To the reader: each result here is what a machine-learned model estimates the named functional would give, not a calculation or measurement. Some random noise has been added.

Modelling the first-neighbour pair formed by the Cu-on-Si substitution and the N_i defect in Si (Fd-3m) with surrogate HSE06, one finds that the association energy (energy released on pairing, with all species neutral) is 1.4 eV.
Entry for Pd occupying one Si site directly beside Pd substituting for Si in SiGe, ordered as zinc blende (the real alloy is random): surrogate HSE06 binding energy (drop in energy from two distant neutral defects to one neutral pair) = 0.5 eV.
Question: For Ru occupying one Si site in the first coordination shell of an interstitial Ag atom in silicon (remark: all defects neutral), what is the pair binding energy in surrogate HSE06? Answer: 2.0 eV.
The surrogate HSE06 number for the binding energy (cost of moving the two defects far apart, all species neutral) of Ge (Fd-3m) with Mn at an interstitial site sitting right next to an interstitial Ag atom is 0.6 eV.
We consider Ti at an interstitial site attached to a monovacancy with three Zn substituted in its first shell in Ge (Fd-3m), for which the surrogate HSE06 capture energy (drop in energy on adding one neutral interstitial to the neutral cluster) is 2.11 eV.
The association energy (energy released on pairing, with all species neutral) for the Cu interstitial next to one W atom in place of a host Ge atom in SiGe, ordered as zinc blende (the real alloy is random), according to surrogate HSE06, is 2.4 eV.
Using surrogate HSE06, we find that the defect-pair binding energy (all species neutral, positive for attraction) for one Sr atom in place of a host Ge atom and a single N interstitial in adjacent positions in the Ge lattice is 2.1 eV.
The neutral binding energy (referenced to the two isolated neutral defects, positive if pairing is favoured) obtained with surrogate HSE06 for SiGe, ordered as zinc blende (the real alloy is random) with the Cr interstitial sitting right next to substitutional Cd on the Si site is 1.6 eV.
The surrogate HSE06 result for the neutral-pair binding energy of a single B interstitial and an extra vanadium atom between lattice sites on neighbouring sites in Ge is 1.9 eV.
The predicted neutral binding energy (referenced to the two isolated neutral defects, positive if pairing is favoured) for the Ru_Ge substitutional defect next to interstitial Al in SiGe, ordered as zinc blende (the real alloy is random), using surrogate HSE06, is 2.70 eV.
